Values estimated by a neural network for known or invented materials (not first-principles results)

ML-r2SCAN+rVV10 run on Ga4SnSb2S (I-42m), at 300 K finished: κ_ph = 8.7 W/(m·K)
ML-r2SCAN run on TiSnO4 (I-4m2), at 300 K finished: κ_ph = 8.5 W/(m·K)
ML-r2SCAN+rVV10 run on tetragonal NaLu2SbS5 (P-4b2), 300 K finished: κ_ph = 1.55 W/(m·K)
ML-r2SCAN run on Tb2OSe2 (P21/c), at 300 K finished: κ_ph = 2.79 W/(m·K)
ML-r2SCAN+rVV10 run on monoclinic ZnGa2Se2S2 (C2), 300 K finished: κ_ph = 11.2 W/(m·K)
ML-r2SCAN run on gallosilicate bromide sodalite (Na4Ga3Si3O12Br), 300 K finished: κ_ph = 3.17 W/(m·K)
ML-r2SCAN run on Mg3Al2B3N7 (P-4m2), at 300 K finished: κ_ph = 28.8 W/(m·K)
ML-r2SCAN run on NdNbO4 (C2/c), at 300 K finished: κ_ph = 3.6 W/(m·K)
ML-r2SCAN run on YMnS2Br (C2/m), at 300 K finished: κ_ph = 1.55 W/(m·K)
ML-r2SCAN+U run on orthorhombic Lu2Hf7Mg17TcO36 (Pmm2), 300 K finished: κ_ph = 6.8 W/(m·K)
ML-r2SCAN+U run on triclinic BaVGa2Mo5O15 (P1), 300 K finished: κ_ph = 4.8 W/(m·K)
ML-r2SCAN run on tetragonal Rb4Ga3Si3O12Br (I4mm), 300 K finished: κ_ph = 1.21 W/(m·K)
ML-r2SCAN run on monoclinic NaLi7Zn8O12 (Pm), 300 K finished: κ_ph = 6.6 W/(m·K)
ML-r2SCAN+rVV10 run on Pr3RhTe4 (I-42d), at 300 K finished: κ_ph = 1.05 W/(m·K)
ML-r2SCAN run on hexagonal SrPdSc2O6 (P63/mcm), 300 K finished: κ_ph = 8.4 W/(m·K)
ML-r2SCAN+rVV10 run on hexagonal SrCa2Cl6 (P-6), 300 K finished: κ_ph = 1.20 W/(m·K)
ML-r2SCAN+U run on monoclinic FeP2O6 (C2/m), 300 K finished: κ_ph = 3.8 W/(m·K)
ML-r2SCAN run on Li2Nb2SeS3 (P3m1), at 300 K finished: κ_ph = 9.8 W/(m·K)
ML-r2SCAN run on Ba2MgGe2O7 (P-421m), at 300 K finished: κ_ph = 2.57 W/(m·K)
ML-r2SCAN run on monoclinic Zr6Si7W2N20 (C2/m), 300 K finished: κ_ph = 18.6 W/(m·K)
ML-r2SCAN run on cubic Ca2FeN2F (Pa-3), 300 K finished: κ_ph = 5.0 W/(m·K)
ML-r2SCAN+U run on orthorhombic InAl2TiO6 (Pbcn), 300 K finished: κ_ph = 7.3 W/(m·K)
ML-r2SCAN+U run on triclinic manganese fluorotitanate (MnTiF6) (P-1), 300 K finished: κ_ph = 2.27 W/(m·K)
ML-r2SCAN run on Ca2At3Br (P-3m1), at 300 K finished: κ_ph = 1.20 W/(m·K)
ML-r2SCAN+rVV10 run on rhombohedral CrSiSe3 (R-3), 300 K finished: κ_ph = 17.4 W/(m·K)
ML-r2SCAN run on K2LiAsO4 (P21), at 300 K finished: κ_ph = 0.92 W/(m·K)
ML-r2SCAN+U run on orthorhombic FeSnO(CaO3) (Pnma), 300 K finished: κ_ph = 4.4 W/(m·K)
ML-r2SCAN+rVV10 run on half-Heusler CePtBi, 300 K finished: κ_ph = 3.00 W/(m·K)
ML-r2SCAN run on tetragonal Cs2HgS2 (I4/mmm), 300 K finished: κ_ph = 1.09 W/(m·K)
ML-r2SCAN+U run on hexagonal PrPO3 (P63cm), 300 K finished: κ_ph = 4.7 W/(m·K)
ML-r2SCAN+U run on monoclinic Mg5V2O12 (C2), 300 K finished: κ_ph = 3.01 W/(m·K)
ML-r2SCAN+rVV10 run on PuBr3-type neodymium tribromide, 300 K finished: κ_ph = 2.06 W/(m·K)